According to ML-r2SCAN+rVV10, P42/mnm MoO2(100) on P4/n SrBr2(001) (remark: this method failed a lab check) has a work per unit area to separate the interface into two free surfaces of 0.53 J/m².
According to ML-DFT-r2SCAN, YHf$_{2}$Zn$_{4}$Ga$_{2}$Ag$_{3}$ (#63) has a K$_{0}$ of 107 GPa.
According to ML-DFT-HSE06, Lu2ZrIn3SbO14 (P1) has an estimated energy band gap of 3.79 eV.
According to ML-r2SCAN+rVV10, Ir (111)/ZrN (110) (rock salt structure) (remark: this method failed a lab check) has a reversible work per unit area to separate the interface into two free surfaces of 4.14 J/m².
According to ML-r2SCAN+rVV10 with HSE06 band edges, Ag$_{2}$SO$_{4}$ (011) on a SnO$_{2}$ (110) substrate, coincidence cell 2 has a valence-band offset (Ag$_{2}$SO$_{4}$ minus SnO$_{2}$) of 0.98 eV.
At the ML-DFT-r2SCAN level, Zr5Si3 on AlAs(110) shows an interfacial energy σ of 0.71 J/m².
According to ML-HSE06 + SOC, the junction between In$_{0.5}$Al$_{0.4375}$Ga$_{0.0625}$As and Ga$_{0.75}$In$_{0.25}$As grown on InP(001) (remark: this method failed a lab check) has a valence-band offset (In$_{0.5}$Al$_{0.4375}$Ga$_{0.0625}$As minus In$_{0.25}$Ga$_{0.75}$As) of -0.33 eV.
At the ML-DFT-r2SCAN level, HfCoMnP$_{2}$ (#65) shows a K$_{0}$ of 180 GPa.
According to ML-DFT-r2SCAN, a largely disordered GaPt/a-HfO$_{2}$ gate stack (remark: a learned potential made the glass; this method failed a lab check) has an effective workfunction Φ$_{eff}$ of 4.23 eV.
At the ML-DFT-r2SCAN level, SiNi$_{4}$B (#191) shows a K$_{0}$ of 226 GPa.
At the ML-r2SCAN+rVV10 level, InS2N2F10 (P2) shows a modulus of rigidity (G) of 7.9 GPa.
At the ML-r2SCAN+rVV10 with HSE06 band edges level, Re(0001) on PbF2(111) (fluorite structure) shows a Φ$_{Bn}$ of 2.32 eV.
At the ML-r2SCAN with hybrid band edges level, amorphous Sc0.6Zr0.4O1.7 on SiGe (remark: a learned potential made the glass; this method failed a lab check) shows a ΔE$_{c}$ (Sc$_{0.6}$Zr$_{0.4}$O$_{1.7}$ minus SiGe) of 1.82 eV.
According to ML-DFT-r2SCAN, La$_{35}$BSb$_{18}$P$_{18}$ (#156) has a formation energy from the elements of -1.57 eV atom⁻¹.
At the ML-DFT-r2SCAN level, RaSr$_{2}$Y$_{6}$O$_{12}$ (#174) shows a CBM effective mass of 0.76 mₑ.
At the ML-DFT-r2SCAN level, Ti3Hf on amorphous HfSiO4 with 2 O/nm² between them (remark: a learned potential made the glass; this method failed a lab check) shows an effective workfunction Φ$_{eff}$ of 3.92 eV.